Machine-learning estimates, not calculations

Task: estimate the ML-predicted HSE06 result for a Li_{Zr}-Zrᵢ pair in monoclinic zirconia.
Answer: binding energy of the complex (Li_{Zr}³⁻ + Zrᵢ⁴⁺ ⇌ (Li_{Zr}-Zrᵢ)⁺, positive if bound) 4.33 eV